- orthorhombic Dy5 In4 Ni2 in Pbam, #55: ML-r2SCAN meta-GGA √⟨v_F²⟩ 3.44 ×10⁵ m/s
- orthorhombic Sc5 Sr1 Zn6 in Immm, #71: ML-r2SCAN meta-GGA √⟨v_F²⟩ 3.57 ×10⁵ m/s
- orthorhombic B2 Mn2 Pa2 Rh3 Ta2 in Fmmm, #69: ML-r2SCAN meta-GGA √⟨v_F²⟩ 2.19 ×10⁵ m/s
- Sr5LaHfZr4Al3 in R-3: ML-r2SCAN meta-GGA √⟨v_F²⟩ 2.09 ×10⁵ m/s
- rhombohedral Cu1 Nb2 S4 in R$\bar{3}$m, #166: ML-r2SCAN meta-GGA √⟨v_F²⟩ 3.40 ×10⁵ m/s
- WNi9O2 in P-31m: ML-r2SCAN meta-GGA √⟨v_F²⟩ 1.84 ×10⁵ m/s
- orthorhombic Bi4 Te3 in Cmcm, #63: ML-r2SCAN+rVV10 √⟨v_F²⟩ 4.76 ×10⁵ m/s
- rhombohedral F1 Pd1 Zr1 in R$\bar{3}$m, #166: ML-r2SCAN meta-GGA √⟨v_F²⟩ 3.50 ×10⁵ m/s
- orthorhombic Al2 Au1 Sr1 in Cmcm, #63: ML-r2SCAN meta-GGA √⟨v_F²⟩ 6.80 ×10⁵ m/s
- orthorhombic Fe3 Pd1 Rh4 in Pmmm, #47: ML-r2SCAN meta-GGA √⟨v_F²⟩ 4.83 ×10⁵ m/s
- tetragonal Bi1 P1 Si4 Y12 in P$\bar{4}$, #81: ML-r2SCAN meta-GGA √⟨v_F²⟩ 1.60 ×10⁵ m/s
- monoclinic F2 Na1 Te2 V1 in P2$_{1}$, #4: ML-r2SCAN meta-GGA √⟨v_F²⟩ 3.58 ×10⁵ m/s
- trigonal Al1 O2 Ru34 in P$\bar{3}$m1, #164: ML-r2SCAN meta-GGA √⟨v_F²⟩ 3.89 ×10⁵ m/s
- tetragonal Al12 Ga3 Pd16 Sn5 in P4mm, #99: ML-r2SCAN meta-GGA √⟨v_F²⟩ 8.0 ×10⁵ m/s
- Y2Ta2Ru in I4/mmm: ML-r2SCAN meta-GGA √⟨v_F²⟩ 3.57 ×10⁵ m/s
- Y4Ni3Al in Pmm2: ML-r2SCAN meta-GGA √⟨v_F²⟩ 3.29 ×10⁵ m/s